Compound & Space group & Case & Theory & Mean tensile surface stress (τ_11 + τ_22)/2 [N/m] \\
\hline
orthorhombic Ba3In2P4 & #58 & (100) surface & ML-r2SCAN+rVV10 & 0.4 \\
monoclinic In3ZrS6 & #11 & (10-1) surface & ML-r2SCAN & 0.6 \\
MgFeSiO4 & Pnma & (101) surface & ML-r2SCAN+U & -0.7 \\
NiPS3 & C2/m & (130) surface & ML-r2SCAN+rVV10 & 0.3 \\
NiTi2O4 & Cmcm & (100) surface & ML-r2SCAN+U & 0.2 \\
rhombohedral Sr5Ir9 & #166 & (01-12) surface & ML-r2SCAN & 1.9 \\
rhombohedral In6PtAl8 & #148 & (10-10) surface & ML-r2SCAN & 0.9 \\
Sr2Zr3O8 & C2/m & (31-1) surface & ML-r2SCAN & 0.7 \\
tetragonal MgGeP2 & #122 & (110) surface & ML-r2SCAN & 0.9 \\
EuAl2N2 & P63/mmc & (10-10) surface & ML-r2SCAN+rVV10 & 1.1 \\
Sr2YBiTe5 & Cmc21 & (110) surface & ML-r2SCAN+rVV10 & 0.2 \\
monoclinic Cr3Se4 & #12 & (001) surface & ML-r2SCAN & 0.8 \\
IrPt2Zn3 & Cmmm & (511) surface & ML-r2SCAN & 3.2 \\
tetragonal VNi2Ge2 & #139 & (001) surface & ML-r2SCAN & 1.4 \\
monoclinic ZnPdScO4 & #15 & (42-1) surface & ML-r2SCAN & 0.5 \\
CuC2NH2Cl & P-1 & (01-1) surface & ML-r2SCAN+rVV10 & 0.1 \\
hexagonal MgGa2 & #194 & (10-12) surface & ML-r2SCAN & 1.4 \\
monoclinic Ca6Mn2O & #14 & (001) surface & ML-r2SCAN & 0.2 \\
monoclinic Mn3(AsO4)2 & #14 & (10-4) surface & ML-r2SCAN+U & 1.6 \\
monoclinic BiTi2BAs2O10 & #11 & (10-1) surface & ML-r2SCAN+U & 0.3 \\
monoclinic BiZrS2 & #15 & (101) surface & ML-r2SCAN+rVV10 & 0.4 \\
tetragonal Zn2TiO4 & #95 & (001) surface & ML-r2SCAN & 0.9 \\
K4HfO4 & P-1 & (010) surface & ML-r2SCAN & 0.2 \\
tetragonal ThZr2AlSi3S2 & #139 & (103) surface & ML-r2SCAN & 1.6 \\